Approximate values from a learned model

According to ML-r2SCAN+rVV10, Mo(110) in contact with C-terminated ζ-Fe2N-structured W<sub>2</sub>C(110) (remark: this method failed a lab check) has a work of separation (WoS) of 4.44 J/m².
At the ML-r2SCAN+rVV10 with HSE06 band edges level, single-layer GeS contacted by In(001) (remark: this method failed a lab check) shows an electron injection barrier of 0.85 eV.
At the ML-r2SCAN with HSE06's shift level, glassy Al<sub>0.63</sub>Si<sub>0.37</sub>O<sub>0.61</sub>N<sub>0.72</sub> (remark: a learned potential made the glass; this method failed a lab check) shows a predicted Tauc-plot optical bandgap of 4.74 eV.
At the ML-r2SCAN meta-GGA level, the (11-1) surface of PbBi6O12 in P1 shows a surface energy γ of 0.42 J/m².
At the ML-r2SCAN meta-GGA level, the (010) face of V<sub>2</sub>Ta<sub>2</sub>CN in Cm, #8 shows an electron work function of 3.87 eV.
At the ML-r2SCAN meta-GGA level, Ta<sub>7</sub>PrO<sub>19</sub> in P-6c2, #188 shows a m<sub>h</sub> of 5.7 m₀.
According to ML-HSE06 hybrid DFT, Ge on Se's site in Zn2GeSe4 in Pnma (remark: further charges may be stable) has a (1-/0) level relative to the valence band maximum of 1.62 eV.
According to an ML model of a learned potential, amorphous Si68Sr16Al16 oxide has a mass density of 2.67 g/cm3.
According to ML-RPBE, the (10-11) face of ordered Zr<sub>0.75</sub>Ti<sub>2.25</sub>GaRe<sub>2</sub> in P3<sub>2</sub>21, #154 has a RPBE ΔE<sub>ads</sub>(*C) of 0.81 eV.
According to ML-r2SCAN meta-GGA, the (001) face of Sc<sub>4</sub>CBi<sub>2</sub> in I4/mmm, #139 has an electron work function of 2.96 eV.
At the ML-r2SCAN meta-GGA level, the (12-1) face of TaCuSr<sub>2</sub>O<sub>6</sub> in P2<sub>1</sub>/m, #11 shows a surface energy γ of 1.08 J/m².
According to ML-r2SCAN meta-GGA, Sr<sub>9</sub>La<sub>3</sub>Si<sub>16</sub>Au<sub>8</sub> in C2/m, #12 has a predicted energy band gap of 0.00 eV.
According to ML-r2SCAN+rVV10, single-layer WSe<sub>2</sub> contacted by VS<sub>2</sub> has a work per unit area to rigidly separate the interface of 0.35 J/m².
At the ML-r2SCAN+rVV10 level, CaSc<sub>3</sub>Se<sub>3</sub> in R3c, #161 shows a shear modulus of 39.6 GPa.
At the ML-r2SCAN with HSE06 band edges level, the Ge(111)/CrB<sub>2</sub> interface (remark: this method failed a lab check) shows an electron injection barrier of 0.67 eV.
At the ML-HSE06 hybrid DFT level, C<sub>7</sub>H<sub>8</sub>Sc<sub>2</sub>S in P2<sub>1</sub>/c, #14 shows a predicted energy band gap of 3.47 eV.
According to ML-r2SCAN with HSE06's shift, amorphous Hf38Ti37La25 oxide (remark: a learned potential made the glass; this method failed a lab check) has a predicted Tauc-plot optical bandgap of 4.43 eV.
According to an ML model of the study of adsorption in HSE06+D4 (starting from r2SCAN's structures), the (001) face of Pt<sub>6</sub>MoNb in Pmm2, #25 has a ΔE_H* (HSE06+D4) of -0.77 eV.
According to ML-r2SCAN with HSE06 band edges, H vacancy in Fr2MgH4 in I4/mmm (remark: further charges may be stable) has a (1-/0) level relative to the valence band maximum of 3.65 eV.
At the ML-r2SCAN and r2SCAN+rVV10 level, CdCs<sub>2</sub>I<sub>4</sub> in P2<sub>1</sub>/m, #11 shows an optical dielectric constant of 3.29.
At the ML-DD-RSH-CAM level, the point defect V<sub>Cl</sub> in HfCl<sub>4</sub> in I4<sub>1</sub>/amd, #141 (remark: further charges may be stable) shows a (0/1+) level relative to the valence band maximum of 5.13 eV.
At the ML-r2SCAN+rVV10 level, Ag<sub>2</sub>K<sub>2</sub>GeS<sub>4</sub> in Fddd, #70 shows a predicted energy band gap of 2.13 eV.
According to ML-r2SCAN meta-GGA, amorphous Al<sub>2</sub>O<sub>3</sub> with a largely disordered La<sub>3</sub>Sr overlayer, interfacial oxygen 7 nm⁻² (remark: a learned potential made the glass) has an unrelaxed W<sub>ad</sub> of 2.88 J/m².
According to ML-r2SCAN meta-GGA, amorphous ZrO<sub>2</sub> with a NbSn overlayer, interfacial oxygen 7 nm⁻² (remark: a learned potential made the glass; this method failed a lab check) has a Φ<sub>m</sub>,eff of 4.39 eV.
At the ML-HSE06 hybrid DFT level, Ga<sub>2</sub>Al<sub>2</sub>BaGeSe<sub>9</sub> in P222<sub>1</sub>, #17 shows a predicted energy band gap of 2.62 eV.
According to ML-r2SCAN+rVV10, Li2SnI4 in C2/m has an electron effective mass m* of 0.42 m₀.
At the ML-r2SCAN meta-GGA level, Ba<sub>7</sub>GeO<sub>13</sub>Sc<sub>3</sub>Br in P6<sub>3</sub>mc, #186 shows a compression modulus of 80 GPa.
According to ML-r2SCAN meta-GGA, Si as a dilute alloying solute in Zr in P6/mmm, #191 has a solution enthalpy referenced to the pure solute element of -0.95 eV.
According to ML-r2SCAN+rVV10, CdCaSeS in R3m, #160 (at 300 K) has a phonon thermal conductivity of the isotopically pure crystal of 3.6 W/m·K.
According to ML-r2SCAN with HSE06's shift, amorphous Ge52Ti44Zr4 oxide (remark: a learned potential made the glass; this method failed a lab check) has a predicted Tauc-plot optical bandgap of 4.51 eV.
At the ML-HSE06 hybrid DFT level, PrHfSbO6 in P312 (remark: 4f levels left out) shows a predicted energy band gap of 5.24 eV.
According to ML-HSE06 with spin–orbit coupling, Si0.28125Ge0.71875/Si0.6875Ge0.3125 on GaAs0.25P0.75(110) (remark: this method failed a lab check) has a valence band offset ΔE<sub>v</sub> (positive if lower in Si<sub>0.6875</sub>Ge<sub>0.3125</sub>) of 0.42 eV.